monoclinic Sr₂MgGa₂ (space group C2/m) / ML-r²SCAN / plasmonic quality −ε1/ε2 at 633 nm 0.19
monoclinic C₁₂H₂₄Br₂CaP₆O₇ (space group C2) / ML-r2SCAN+rVV10 / hydrostatic bulk modulus 13 GPa
chalcopyrite MgSnSb₂, at 300 K / ML-r2SCAN+rVV10 / median speed (heat carriers) 1.82 km/s
trigonal Hf₄CuIr₃ (space group P3̄m1) / ML-r²SCAN / states at the Fermi level 0.553 per eV per atom
AcSbSe3 (space group P21/c) / ML-r2SCAN+rVV10 shifted to the HSE06 gap / refractive index at 589 nm (along c) 3.48
monoclinic Ag₂CuRuF₆ (space group P2₁/c) / ML-r²SCAN / resistivity times mean free path 98 ×10⁻¹⁶ Ω m²
triclinic Co(Th₄H₆O₈)(O₃)₂ (space group P1̄) / ML-r2SCAN+rVV10 shifted to the HSE06 gap / birefringence at 589 nm 0.071
tetragonal Cu₅Au₂Al (space group I4/mmm) / ML-r²SCAN / reflectance (633 nm) 79.9 %
monoclinic LaMoB₃ (space group P2₁/m) / ML-r²SCAN / lowest plasmon 16.9 eV
cubic Mg₅Cu₂Ag₂Au₂ (space group Fd3̄m) / ML-r²SCAN / reflectance (650 nm) 82.2 %
tetragonal Zn₃SiAg₁₆Pd₄ (space group P4/mmm) / ML-r²SCAN / interband ε2 (1.5 eV) 11.1
Sc2Au3Sn4Ni (space group P-4m2) / ML-r²SCAN / interband ε2 (0.75 eV) 39.4
R-3m RbSmSe2(10-14) on R-3c Ga2O3(0001) / ML-r2SCAN+rVV10 with HSE06 band edges (remark: 4f levels left out) / conduction offset (film less substrate) 0.36 eV
trigonal HfTiMnGaC (space group P3) / ML-r²SCAN / interband ε2 (3 eV) 14.4
orthorhombic Sr₂MnAlTe₅ (space group Cmc2₁) / ML-r2SCAN+rVV10 / magnetisation 0.169 T
rhombohedral CaTaO₃ (space group R3) / ML-r²SCAN / cohesive energy 6.82 eV/atom
trigonal RbNiIO₆ (space group P312), at 300 K / ML-r²SCAN / frequency below which heat is carried (90%) 252 cm-1
Na₂O(111) (antifluorite type)/Au(001) interface / ML-r2SCAN+rVV10 / spacing 2.68 Å
rhombohedral BaSrPdP (space group R3m) / ML-r2SCAN+rVV10 / daylight through a 10 nm film 48.7 %
tetragonal La₂MgAg₃In₄ (space group P4̄m2) / ML-r²SCAN / resistivity times mean free path along best axis 13.6 ×10⁻¹⁶ Ω m²
C10Sc4AgN2S8 (space group Pnnm) / ML-r2SCAN+rVV10 / resistivity times mean free path 115 ×10⁻¹⁶ Ω m²
triclinic Hg₃Cd₄O₆(OH)Br (space group P1̄) / ML-r2SCAN+rVV10 / cohesive energy 2.81 eV/atom
W3O8 (space group P21) / ML-r2SCAN+U / Young's modulus 187 GPa
orthorhombic Hf₄Ni₃Ag₃Sn₄Ir₄ (space group Pmmm) / ML-r²SCAN / hydrostatic bulk modulus 167 GPa